α-V3S(110) on a tetragonal SnF4(001) substrate
functional: ML-r2SCAN+rVV10 with HSE06 band edges
remark: this method failed a lab check
E_c − E_F at the interface: 0.04 eV